Estimates for ideal, clean interfaces

According to ML-estimated r²SCAN+rVV10, HoTl (100) on Pd (111) has a work of separation of 4.38 J/m2.
At the ML-estimated r²SCAN+rVV10 level, Te (10-10) on Al4CO4 (010) shows a work of separation of 0.37 J/m2.